# A fitted model's guesses

Al(111)–WSSe monolayer (Se side down) interface by ML-r2SCAN+rVV10 with HSE06 band edges (remark: this method failed a lab check) -> electron injection barrier 0.87 eV
Ru(10-11)–WS$_{2}$ monolayer interface by ML-r2SCAN+rVV10 with HSE06 band edges (remark: this method failed a lab check) -> electron injection barrier 0.87 eV
monolayer ZrS3 on ZrSiS by ML-r2SCAN+rVV10 with HSE06 band edges (remark: this method failed a lab check) -> electron injection barrier 0.24 eV
PtTe$_{2}$–BiOBr monolayer interface by ML-r2SCAN+rVV10 with HSE06 band edges (remark: this method failed a lab check) -> electron injection barrier -0.28 eV
Ru(10-10)–HfSe$_{2}$ monolayer interface by ML-r2SCAN+rVV10 with HSE06 band edges (remark: this method failed a lab check) -> electron injection barrier 0.32 eV
Cu(111)–SnS monolayer interface by ML-r2SCAN+rVV10 with HSE06 band edges (remark: this method failed a lab check) -> electron injection barrier 0.90 eV
monolayer MoS2 on Mo(100) by ML-r2SCAN+rVV10 with HSE06 band edges (remark: this method failed a lab check) -> electron injection barrier 0.79 eV
VN(100)–ZrSe$_{2}$ monolayer interface by ML-r2SCAN+rVV10 with HSE06 band edges (remark: this method failed a lab check) -> electron injection barrier 0.24 eV
monolayer Bi2Te3 on Zn(0001) by ML-r2SCAN+rVV10 with HSE06 band edges (remark: this method failed a lab check) -> electron injection barrier -0.67 eV
Td-MoTe$_{2}$–MoSi$_{2}$N$_{4}$ monolayer interface by ML-r2SCAN+rVV10 with HSE06 band edges (remark: this method failed a lab check) -> electron injection barrier 1.03 eV
monolayer MoSe2 on CoSi2(110) by ML-r2SCAN+rVV10 with HSE06 band edges (remark: this method failed a lab check) -> electron injection barrier 0.68 eV
Cu(100)–SnSe$_{2}$ monolayer interface by ML-r2SCAN+rVV10 with HSE06 band edges (remark: this method failed a lab check) -> electron injection barrier 0.14 eV
Pd(110)–Sb$_{2}$Te$_{3}$ monolayer interface by ML-r2SCAN+rVV10 with HSE06 band edges (remark: this method failed a lab check) -> electron injection barrier 0.07 eV
Ni(111)–MoSi$_{2}$N$_{4}$ monolayer interface by ML-r2SCAN+rVV10 with HSE06 band edges (remark: this method failed a lab check) -> electron injection barrier 0.23 eV
monolayer ZrNCl on In(101) by ML-r2SCAN+rVV10 with HSE06 band edges (remark: this method failed a lab check) -> electron injection barrier 0.16 eV
Os(0001)–SnO monolayer interface by ML-r2SCAN+rVV10 with HSE06 band edges (remark: this method failed a lab check) -> electron injection barrier 1.72 eV
ZrSiSe–MoS$_{2}$ monolayer interface by ML-r2SCAN+rVV10 with HSE06 band edges (remark: this method failed a lab check) -> electron injection barrier 0.81 eV
TiTe$_{2}$–GeSe monolayer interface by ML-r2SCAN+rVV10 with HSE06 band edges (remark: this method failed a lab check) -> electron injection barrier 1.62 eV
monolayer SnSe2 on Td-MoTe2 by ML-r2SCAN+rVV10 with HSE06 band edges (remark: this method failed a lab check) -> electron injection barrier 0.21 eV
monolayer PtTe2 on Au(111) by ML-r2SCAN+rVV10 with HSE06 band edges (remark: this method failed a lab check) -> electron injection barrier 0.74 eV
ZrTe$_{2}$–Bi$_{2}$Te$_{3}$ monolayer interface by ML-r2SCAN+rVV10 with HSE06 band edges (remark: this method failed a lab check) -> electron injection barrier -0.07 eV
monolayer MoSe2 on Ti2CCl2 by ML-r2SCAN+rVV10 with HSE06 band edges (remark: this method failed a lab check) -> electron injection barrier 0.92 eV
monolayer PdS2 on V(110) by ML-r2SCAN+rVV10 with HSE06 band edges (remark: this method failed a lab check) -> electron injection barrier 1.26 eV
monolayer GaTe on TiC(100) by ML-r2SCAN+rVV10 with HSE06 band edges (remark: this method failed a lab check) -> electron injection barrier 0.91 eV
MoSi$_{2}$(110)–SnO monolayer interface by ML-r2SCAN+rVV10 with HSE06 band edges (remark: this method failed a lab check) -> electron injection barrier 1.62 eV
Rh(111)–MoSSe monolayer (Se side down) interface by ML-r2SCAN+rVV10 with HSE06 band edges (remark: this method failed a lab check) -> electron injection barrier 1.05 eV
1T-TaSe$_{2}$–Sb$_{2}$Te$_{3}$ monolayer interface by ML-r2SCAN+rVV10 with HSE06 band edges (remark: this method failed a lab check) -> electron injection barrier 0.39 eV
monolayer GaTe on AuIn2(111) by ML-r2SCAN+rVV10 with HSE06 band edges (remark: this method failed a lab check) -> electron injection barrier 0.59 eV
PdBi$_{2}$–ZrNCl monolayer interface by ML-r2SCAN+rVV10 with HSE06 band edges (remark: this method failed a lab check) -> electron injection barrier 0.14 eV
PdBi$_{2}$–BiOBr monolayer interface by ML-r2SCAN+rVV10 with HSE06 band edges (remark: this method failed a lab check) -> electron injection barrier -0.44 eV
TaS$_{2}$–BiOBr monolayer interface by ML-r2SCAN+rVV10 with HSE06 band edges (remark: this method failed a lab check) -> electron injection barrier 1.23 eV
Ta(110)–ZrS$_{3}$ monolayer interface by ML-r2SCAN+rVV10 with HSE06 band edges (remark: this method failed a lab check) -> electron injection barrier -0.01 eV